Estimates for ideal, clean interfaces

We ran ML-r2SCAN+rVV10 on Pbcn Mo2C(010) on Pm-3m LiTl(110) and found that its work of separation is 2.4 J m⁻².
When the hexagonal Ti(101̄0)/tetragonal CuAl₂(101) interface is calculated with ML-r2SCAN+rVV10, the work of separation is 3.7 J m⁻².
When the β-Mo₂N(101)/rutile RuO₂(101) interface is calculated with ML-r2SCAN+rVV10, the work of separation is 4.5 J m⁻².
When Im-3m Mo(110) on P42/mnm IrO2(100) is calculated with ML-r2SCAN+rVV10, the work of separation is 5.1 J m⁻².
We ran ML-r2SCAN+rVV10 on the AuCu3-type TmIn₃(111)/cubic CdF₂(111) interface (remark: this method failed a lab check: work of separation) and found that its work of separation is 1.2 J m⁻².
We ran ML-r2SCAN+rVV10 on the L21 Co₂FeAl(110)/rhombohedral KErS₂(101̄4) interface (remark: this method failed a lab check: work of separation) and found that its work of separation is 1.2 J m⁻².
We ran ML-r2SCAN+rVV10 on the Al-terminated aluminium diboride-type AlB₂(0001)/Mo(110) interface (remark: this method has passed no lab check, and failed one on pairs that react) and found that its work of separation is 4.7 J m⁻².
We ran ML-r2SCAN+rVV10 on Rh(001) on SiO2(111) (α-cristobalite structure) (remark: this method failed a lab check: a work of adhesion's change between two substrates) and found that its work of separation is 1 J m⁻².
We ran ML-r2SCAN+rVV10 on the tetragonal TiAlN₂(001) [rock salt (100)]/C15 PrMg₂(100) interface and found that its work of separation is 1.7 J m⁻².
We ran ML-r2SCAN+rVV10 on the tetragonal TiGa₃(001)/trigonal Er₂O₂Se(011̄1) interface (remark: this method failed a lab check: work of separation) and found that its work of separation is 1.3 J m⁻².
We ran ML-r2SCAN+rVV10 on the cubic HfN(100)/monoclinic Nb₂Se₃(101̄) interface and found that its work of separation is 1.5 J m⁻².
We ran ML-r2SCAN+rVV10 on the cubic CdSe(110)/trigonal BaMg₂Sb₂(0001) interface and found that its work of separation is 0.7 J m⁻².
We ran ML-r2SCAN+rVV10 on the tetragonal Fe₂B(001)/fcc Ni(100) interface and found that its work of separation is 5.5 J m⁻².
When the β-W(110)/orthorhombic Cu₂SnTe₃(010) interface is calculated with ML-r2SCAN+rVV10, the work of separation is 2.5 J m⁻².
We ran ML-r2SCAN+rVV10 on the Ga₂O₃(0001) (corundum type)/Ce(111) interface (remark: this method failed a lab check: a work of adhesion's change between two substrates) and found that its work of separation is 2.5 J m⁻².
We ran ML-r2SCAN+rVV10 on the hexagonal Pt₂B(0001)/hexagonal ZnS(0001)A [4H polytype] interface (remark: this method failed a lab check: work of separation) and found that its work of separation is 1.4 J m⁻².
We ran ML-r2SCAN+rVV10 on the orthorhombic Pd₃B(001)/monoclinic Hf₂Te(001) interface and found that its work of separation is 2 J m⁻².
When the fcc Rh(110)/hexagonal GaN(101̄0) interface is calculated with ML-r2SCAN+rVV10 (remark: this method failed a lab check: work of separation), the work of separation is 2.5 J m⁻².
When the hexagonal Pd₂Ge(101̄0)/orthorhombic Ge₂ON₂(110) interface is calculated with ML-r2SCAN+rVV10 (remark: this method failed a lab check: work of separation), the work of separation is 1.8 J m⁻².
We ran ML-r2SCAN+rVV10 on the orthorhombic PtSi(011)/tetragonal ZrH₂(101) interface and found that its work of separation is 2.4 J m⁻².
When the Hf-terminated aluminium diboride-type HfB₂(0001)/Al(001) interface is calculated with ML-r2SCAN+rVV10 (remark: this method has passed no lab check, and failed one on pairs that react), the work of separation is 4 J m⁻².
We ran ML-r2SCAN+rVV10 on the TaN(101̄1) (ε-TaN type)/Al(111) interface (remark: this method has passed no lab check, and failed one on pairs that react) and found that its work of separation is 2.5 J m⁻².
We ran ML-r2SCAN+rVV10 on the hexagonal Nd(0001)/B2 HoRh(111) interface and found that its work of separation is 2.9 J m⁻².
When the cubic ZrN(100)/cubic YSb(100) interface is calculated with ML-r2SCAN+rVV10, the work of separation is 1.1 J m⁻².
We ran ML-r2SCAN+rVV10 on the orthorhombic ZrPtGe(001)/bcc Na(110) interface and found that its work of separation is 1.5 J m⁻².
When the orthorhombic RuSb₂(010)/trigonal ZrS₂(0001) interface is calculated with ML-r2SCAN+rVV10, the work of separation is 0.3 J m⁻².
When the tetragonal WSi₂(001)/trigonal SnSe₂(0001) interface is calculated with ML-r2SCAN+rVV10 (remark: this method failed a lab check: work of separation), the work of separation is 1.3 J m⁻².
When the TiO₂(100) [P4₂/mnm]/cubic YN(100) interface is calculated with ML-r2SCAN+rVV10, the work of separation is 0.8 J m⁻².
When the MAX-phase Ti₂GaN(0001)/monoclinic CuAl(112̄) interface is calculated with ML-r2SCAN+rVV10, the work of separation is 4.1 J m⁻².
We ran ML-r2SCAN+rVV10 on the fcc Pb(100)/cubic BaS(100) interface (remark: this method failed a lab check: work of separation) and found that its work of separation is 0.4 J m⁻².
We ran ML-r2SCAN+rVV10 on Fm-3m ZrC(100) on R-3m Bi(01-12) and found that its work of separation is 1.5 J m⁻².
We ran ML-r2SCAN+rVV10 on the orthorhombic ZrPtGe(001)/tetragonal FePt(101) interface and found that its work of separation is 3.4 J m⁻².